Learned estimates of DFT results for possibly hypothetical materials (not simulated directly).

When BaHfxTi1−xO3 (x = 0.5)/SrZrO3, coherently strained to (001)-oriented NdScO3 is calculated with an ML model of a dielectric-dependent hybrid + spin-orbit coupling (remark: this method failed a lab check), the CBO (second layer − the first layer) is 1.2 eV.
When β-AlGaO3/β-Lu2O3, coherently strained to (010)-oriented β-Al0.5Ga1.5O3 is calculated with an ML model of a dielectric-dependent hybrid + spin-orbit coupling (remark: this method failed a lab check), the CBO (second layer − the first layer) is 0.6 eV.
We ran an ML model of a dielectric-dependent hybrid + spin-orbit coupling on KNbO3/BaGeO3, coherently strained to (001)-oriented KTaO3 (remark: this method failed a lab check) and found that its CBO (second layer − the first layer) is -1.1 eV.
We ran an ML model of a dielectric-dependent hybrid + spin-orbit coupling on β-Al0.75In0.5Ga0.75O3/β-(AlxGa1−x)2O3 (x = 0.25), coherently strained to (010)-oriented β-Al0.75In0.5Ga0.75O3 (remark: this method failed a lab check) and found that its CBO (second layer − the first layer) is 0.4 eV.
When BaxPb1−xHfO3 (x = 0.5)/BaxPb1−xSnO3 (x = 0.5), coherently strained to (001)-oriented Sr0.5Pb0.5Zr0.75Ge0.25O3 is calculated with an ML model of a dielectric-dependent hybrid + spin-orbit coupling (remark: this method failed a lab check), the CBO (second layer − the first layer) is -1.6 eV.
When BaTixGe1−xO3 (x = 0.75)/BiGaO3, coherently strained to (001)-oriented LSAT is calculated with an ML model of a dielectric-dependent hybrid + spin-orbit coupling (remark: this method failed a lab check), the CBO (second layer − the first layer) is 0.7 eV.
When SrxPb1−xSnO3 (x = 0.5)/KTaxNb1−xO3 (x = 0.75), coherently strained to (001)-oriented BaTiO3 is calculated with an ML model of a dielectric-dependent hybrid + spin-orbit coupling (remark: this method failed a lab check), the CBO (second layer − the first layer) is -0.5 eV.
We ran an ML model of a dielectric-dependent hybrid + spin-orbit coupling on β-Ga2O3/β-(AlxGa1−x)2O3 (x = 0.625), coherently strained to (−201)-oriented β-Ga2O3 (remark: this method failed a lab check) and found that its CBO (second layer − the first layer) is 1.0 eV.
We ran an ML model of a dielectric-dependent hybrid + spin-orbit coupling on PbTiO3/PbZrxTi1−xO3 (x = 0.25), coherently strained to (001)-oriented Ba0.5Pb0.5TiO3 (remark: this method failed a lab check) and found that its CBO (second layer − the first layer) is 0.0 eV.
When β-Al1.5In0.25Ga0.25O3/β-Al1.25Ga0.75O3 on β-Al0.25In0.25Ga1.5O3(010) is calculated with an ML model of a dielectric-dependent hybrid + spin-orbit coupling (remark: this method failed a lab check), the CBO (second layer − the first layer) is 0.3 eV.
When β-(AlxGa1−x)2O3 (x = 0.25)/β-(AlxGa1−x)2O3 (x = 0.625), coherently strained to (001)-oriented β-Al1.25In0.5Ga0.25O3 is calculated with an ML model of a dielectric-dependent hybrid + spin-orbit coupling (remark: this method failed a lab check), the CBO (second layer − the first layer) is 0.7 eV.
When SrZrO3/La0.5Bi0.5Al0.25Lu0.75O3, coherently strained to (001)-oriented SrTiO3 is calculated with an ML model of a dielectric-dependent hybrid + spin-orbit coupling (remark: this method failed a lab check), the CBO (second layer − the first layer) is -0.8 eV.
When PbZr0.75Ti0.25O3/CaZrO3 on SrSnO3(001) is calculated with an ML model of a dielectric-dependent hybrid + spin-orbit coupling (remark: this method failed a lab check), the CBO (second layer − the first layer) is 1.7 eV.
When BaZr0.5Sn0.5O3/AgSbO3 on GdScO3(001) is calculated with an ML model of a dielectric-dependent hybrid + spin-orbit coupling (remark: this method failed a lab check), the CBO (second layer − the first layer) is -4.0 eV.
When β-AlIn0.5Ga0.5O3/β-In0.25Ga1.75O3 on β-Al1.5In0.25Ga0.25O3(001) is calculated with an ML model of a dielectric-dependent hybrid + spin-orbit coupling (remark: this method failed a lab check), the CBO (second layer − the first layer) is -0.2 eV.
When β-(AlxGa1−x)2O3 (x = 0.75)/β-Ga2O3, coherently strained to (001)-oriented β-Ga2O3 is calculated with an ML model of a dielectric-dependent hybrid + spin-orbit coupling (remark: this method failed a lab check), the CBO (second layer − the first layer) is -1.3 eV.
We ran an ML model of a dielectric-dependent hybrid + spin-orbit coupling on KxAg1−xTaO3 (x = 0.5)/PbZrxHf1−xO3 (x = 0.5), coherently strained to (001)-oriented KNb0.75Sb0.25O3 (remark: this method failed a lab check) and found that its CBO (second layer − the first layer) is 0.2 eV.
We ran an ML model of a dielectric-dependent hybrid + spin-orbit coupling on β-AlInxGa1−xO3 (x = 0.25)/β-(AlxIn1−x)2O3 (x = 0.75), coherently strained to (001)-oriented β-Al1.25In0.25Ga0.5O3 (remark: this method failed a lab check) and found that its CBO (second layer − the first layer) is 0.3 eV.
When KNbxSb1−xO3 (x = 0.5)/Ba0.5Sr0.5Sn0.75Ge0.25O3, coherently strained to (001)-oriented SrTiO3 is calculated with an ML model of a dielectric-dependent hybrid + spin-orbit coupling (remark: this method failed a lab check), the CBO (second layer − the first layer) is -1.3 eV.
We ran an ML model of a dielectric-dependent hybrid + spin-orbit coupling on PbGeO3/YInO3, coherently strained to (001)-oriented SrTiO3 (remark: this method failed a lab check) and found that its CBO (second layer − the first layer) is 3.4 eV.
When KxNa1−xTaO3 (x = 0.5)/KxAg1−xNbO3 (x = 0.5), coherently strained to (001)-oriented LaInO3 is calculated with an ML model of a dielectric-dependent hybrid + spin-orbit coupling (remark: this method failed a lab check), the CBO (second layer − the first layer) is -0.7 eV.
When β-(AlxIn1−x)2O3 (x = 0.75)/β-AlGaO3, coherently strained to (001)-oriented β-Al0.5In0.5GaO3 is calculated with an ML model of a dielectric-dependent hybrid + spin-orbit coupling (remark: this method failed a lab check), the CBO (second layer − the first layer) is 0.0 eV.
When LaAlO3/CaSnxGe1−xO3 (x = 0.75), coherently strained to (001)-oriented KTaO3 is calculated with an ML model of a dielectric-dependent hybrid + spin-orbit coupling (remark: this method failed a lab check), the CBO (second layer − the first layer) is -1.3 eV.
When BaSnO3/SrHfO3, coherently strained to (001)-oriented BaZr0.5Ti0.5O3 is calculated with an ML model of a dielectric-dependent hybrid + spin-orbit coupling (remark: this method failed a lab check), the CBO (second layer − the first layer) is 3.3 eV.